Estimated by a model fitted to DFT

polar orthorhombic HfO2, Pd hopping between interstitial positions, q = +2 / surrogate HSE06 / migration barrier 2.34 eV
3C-SiC in F-43m, Cl on C's site next to P on Si's site / surrogate HSE06 / complex binding energy (EF at the CBM, energy cost of separating the pair) 0.87 eV